Machine-learning estimates for possibly hypothetical materials:

When amorphous Si79Ta15Lu6 oxide is calculated with ML-r2SCAN (remark: a learned potential made the glass), the predicted electronic gap counting tail states is 4.1 eV.